Estimated by a model fitted to DFT

HfO2 (Pca21), hafnium vacancy beside a Re_Hf substitution by surrogate HSE06 => neutral-state association energy 4.44 eV
4H-CSi, vanadium substitutional on Si next to a K substitutional on Si by ML-HSE06 => binding energy (positive if they attract) (Fermi level at the valence band's top) 0.39 eV
wurtzite ZnO, N on O's site next to S on O's site by surrogate HSE06 => defect-pair binding energy for N_O(0) + S_O(0) → N_O–S_O(0) 0.19 eV
zinc-blende InP (F-43m), N_i interstitial beside a vacant In site by surrogate HSE06 => association energy for v_In(0) + N_i(0) → v_In–N_i(0) 1.98 eV
theta-Al2O3 (C2/m), substitutional Cu on the Al sublattice paired with a Sr atom occupying an Al site by ML-HSE06 (remark: shallow levels aren't counted) => +1/0 thermodynamic level below the CBM 5.8 eV
HfZrO4 (Pc), titanium replacing a hafnium atom next to interstitial manganese, an ordered alloy by surrogate HSE06 => complex binding energy, Ti_Hf(0) + Mn_i(+2) → Ti_Hf–Mn_i(+2) 0.64 eV
wurtzite GaN, F occupying one N site and the Co_i defect side by side by ML-estimated HSE06 => binding energy (positive if they attract) (F_N(0) + Co_i(+1) → F_N–Co_i(+1)) 0.84 eV